Estimated by a model fitted to DFT

| Compound | Functional | Remark | Work of separation [J/m²] |
|---|---|---|---|
| orthorhombic CaAg(001)/orthorhombic YSi(001) | estimated r²SCAN+rVV10 | - | 1.41 |
| hexagonal Tb(0001)/cubic ScS(100) | estimated r²SCAN+rVV10 | - | 1.63 |
| P-3m1 MgI2(01-11) on P-3m1 SrMg2Sb2(0001) | estimated r²SCAN+rVV10 | - | 0.41 |
| WC-type MoP(10-10)/scheelite-type SrZnF₄(101) | estimated r²SCAN+rVV10 | this method failed a lab check: work of separation | 0.77 |
| cubic CoAl(100)/β-Ta₂N(0001) | estimated r²SCAN+rVV10 | - | 6.31 |
| tetragonal Mn₂Au(110)/orthorhombic SrSn(001) | estimated r²SCAN+rVV10 | - | 1.41 |
| monoclinic NbSe₃(10-1)/monoclinic Ta₂O₅(110) | estimated r²SCAN+rVV10 | this method failed a lab check: work of separation | 0.38 |
| orthorhombic Ta₅B₆(010)/hexagonal WB₂(0001) | estimated r²SCAN+rVV10 | - | 6.53 |
| orthorhombic Au₂O₃(100)/rhombohedral Ca₂AsI(0001) | estimated r²SCAN+rVV10 | - | 0.35 |
| cubic Co₂MnGa(110)/tetragonal Bi₂O₂Te(103) | estimated r²SCAN+rVV10 | this method failed a lab check: work of separation | 1.61 |
| marcasite-type CuSe₂(010)/spinel MgIn₂S₄(100) | estimated r²SCAN+rVV10 | this method failed a lab check: work of separation | 0.25 |
| tetragonal CoPt(001)/trigonal La₂O₃(0001) | estimated r²SCAN+rVV10 | this method failed a lab check: work of separation | 1.58 |
| L12 VRh₃(111)/bcc W(110) | estimated r²SCAN+rVV10 | - | 5.51 |
| hexagonal Sc₅Si₃(10-10)/cubic V₃Sb(110) | estimated r²SCAN+rVV10 | - | 4.16 |
| orthorhombic BaPd(010)/CrB-type TaB(111) | estimated r²SCAN+rVV10 | - | 1.47 |
| cubic ZrRu(111)/orthorhombic SiS₂(010) | estimated r²SCAN+rVV10 | this method failed a lab check: work of separation | 2.47 |
| Pnma TiB(001) on P-31m CdAs2O6(10-10) | estimated r²SCAN+rVV10 | this method failed a lab check: work of separation | 4.91 |
| MAX-phase Ti₂AlN(0001)/fluorite-type PtIn₂(110) | estimated r²SCAN+rVV10 | - | 3.47 |
| MAX-phase Zr₂InN(0001)/tetragonal Ta₃B₂(110) | estimated r²SCAN+rVV10 | - | 4.93 |
| tetragonal TaAs(103)/cubic ZrO₂(110) | estimated r²SCAN+rVV10 | this method failed a lab check: work of separation | 1.21 |
| cubic NbC(100)/tetragonal Zr₂Ni(101) | estimated r²SCAN+rVV10 | - | 3.29 |
| R-3m Ca2AsI(0001) on Immm Li2PdO2(001) | estimated r²SCAN+rVV10 | - | 0.19 |
| fcc Cu(100)/rhombohedral BaSiF₆(10-10) | estimated r²SCAN+rVV10 | this method failed a lab check: work of separation | 0.31 |
| Au(001)/Ta-terminated ε-Fe2N-structured Ta₂N(0001) stack | estimated r²SCAN+rVV10 | this method has passed no lab check, and failed one on pairs that react | 4.51 |
| P-6m2 ZrTe(10-11) on I-42d SiO2(001) | estimated r²SCAN+rVV10 | this method failed a lab check: work of separation | 2.45 |
| Pa-3 CuS2(110) on Fm-3m GeTe(110) | estimated r²SCAN+rVV10 | this method failed a lab check: work of separation | 0.85 |
| cubic TiN(100)/hexagonal InGaO₃(10-12) | estimated r²SCAN+rVV10 | this method failed a lab check: work of separation | 2.14 |
| fcc Al(110)/tetragonal Mo₃B₂(201) | estimated r²SCAN+rVV10 | - | 3.12 |
| Ir(001)/zircon-structured HfSiO₄(101) stack | estimated r²SCAN+rVV10 | this method failed a lab check: a work of adhesion's change between two substrates | 1.83 |
| Im-3m Mo(110) on Fd-3m HfMo2(100) | estimated r²SCAN+rVV10 | - | 5.17 |
| orthorhombic MgB₄(100)/orthorhombic AlTaO₄(010) | estimated r²SCAN+rVV10 | - | 1.03 |
| Fm-3m Rh2P(100) on R-3m Bi3Se4(0001) | estimated r²SCAN+rVV10 | - | 2.45 |